Properties predicted by machine learning for real and hypothetical materials (not simulated directly)

glassy tellurium-selenium (61 at.% Te and 39 at.% Se) was studied in ML-r2SCAN+D3 (remark: a learned potential made the glass), where its formation energy equals 0.09 eV/atom.
Within ML-r²SCAN, a neutral B-site vacancy in Zr3BN5 (space group P-62m) (B-rich chemical potentials) is found to have a formation energy of 4.93 eV.
Within ML-HSE06 with spin–orbit coupling, Si0.25Ge0.75/AlP on a (110) AlAs0.4375P0.5625 substrate (remark: this method failed a lab check) is found to have a hole barrier from the first layer into the second of 1.54 eV.
CrPbVO6 (space group P4_2nm) (for T = 300 K) was studied in ML-r2SCAN+U, where its isotopically pure lattice thermal conductivity equals 6.0 W/(m K).
A neutral Si-site vacancy in Er5Si3 (space group P6_3/mcm) (Si-rich chemical potentials) was studied in ML-r²SCAN, where its formation energy equals 3.35 eV.
LaScC2 (space group P2/m) was studied in ML-r²SCAN, where its shear modulus equals 50 GPa.
Within ML-r2SCAN+rVV10 with HSE06 band edges, Li-terminated LiAlO2(101) covered by Rh(001) is found to have an electron barrier of 2.84 eV.
Within an ML model of a dielectric-dependent hybrid with spin–orbit coupling, PbTiO3/Sr0.5Pb0.5TiO3 on a (001) NdScO3 substrate (remark: this method failed a lab check) is found to have a hole barrier from the first layer into the second of 0.14 eV.
BaCuIrO6 (space group P312) was studied in ML-HSE, where its estimated band gap equals 1.45 eV.
Within ML-r²SCAN, PdSb on CdTe(110) is found to have an interface energy of 0.62 J/m².
Within ML-r2SCAN+rVV10, amorphous Hf93Mg7 oxide (remark: a learned potential made the glass) is found to have a Young's modulus of 151 GPa.
InTaO4(−111) covered by RuAl(110) was studied in ML-r2SCAN+rVV10 (remark: this method failed a lab check), where its work of separation equals 1.62 J/m².
Within ML-r2SCAN+rVV10 with HSE06 band edges, monolayer GeS on In(001) (remark: this method failed a lab check) is found to have an electron barrier of 0.85 eV.
Interstitial H in MnAlSi (space group I4mm) (in the growth regime where the defect forms most readily) was studied in ML-r2SCAN with HSE06 band edges (remark: further charges may be stable), where its formation energy with Fermi level in mid gap equals 1.72 eV.
glassy Y25.3Hf15.5O39.7N19.5 was studied in ML-r2SCAN+rVV10 (remark: a learned potential made the glass), where its formation energy equals -3.08 eV/atom.
Within ML-HSE, TbAu2Se3Br12Cl6 (space group P21) (remark: 4f levels left out) is found to have an estimated band gap of 1.31 eV.
Within ML-r2SCAN with HSE06 band edges, interstitial H in Ag2O (space group Pn-3m) (remark: further charges may be stable) is found to have a transition level above valence band (+1/0) of 1.02 eV.
Within ML-r2SCAN+rVV10, RhIrPt3 (space group R-3) is found to have a formation energy of 0.04 eV per atom.
crystalline ZrC on an amorphous ZrO2 substrate was studied in ML-r²SCAN (remark: a learned potential made the glass; this method failed a lab check), where its effective work function equals 4.39 eV.
Ni7Rh3(110) surface (space group C2/m) was studied in ML-r²SCAN, where its work function equals 4.55 eV.
CaSi/AlAs(001) was studied in ML-r²SCAN, where its interface energy equals -0.30 J/m².
MnRe2Pt (space group P4/mmm) was studied in ML-r²SCAN, where its bulk modulus equals 274 GPa.
Within ML-r2SCAN+rVV10, amorphous As8Te70Se22 (remark: a learned potential made the glass) is found to have a density of 5.42 g/cm³.
Within ML-r²SCAN, Ta9In2GaN18 (space group C2/m) (remark: without LO-TO splitting) is found to have a highest zone-center phonon of 891 cm⁻¹.
The (11-20) surface of HgMgS2 (space group P3m1) was studied in ML-r2SCAN+rVV10, where its ionization energy equals 6.06 eV.
Within ML-r2SCAN+rVV10 with HSE06 band edges, cubic KMgF3(100)/rhombohedral RbLuSe2(11-20) is found to have a valence offset (film less substrate) of -5.29 eV.
In0.125Ga0.875As0.6875Sb0.3125/In0.3125Ga0.6875As0.25P0.75 on a (001) GaP substrate was studied in ML-HSE06 with spin–orbit coupling (remark: this method failed a lab check), where its hole barrier from the first layer into the second equals 0.90 eV.
Ni16Fe16Ge6Si24BAs (space group P1) was studied in ML-r²SCAN, where its bulk modulus equals 181 GPa.
Within ML-RPBE, MgZn7Sn(10-14) surface (space group R-3m) is found to have an adsorption energy of CH3 by RPBE of 1.00 eV.
glassy Ta23Si6.5O70.5 was studied in ML-r2SCAN with HSE06's shift (remark: a learned potential made the glass; this method failed a lab check), where its estimated Tauc gap equals 4.82 eV.
Within ML-r2SCAN+rVV10, BeGaAsTe (space group P3m1) is found to have a bulk modulus of 66 GPa.
monolayer WSi2N4 on IrO2(110) was studied in ML-r2SCAN+rVV10, where its unrelaxed work of separation equals 0.55 J/m².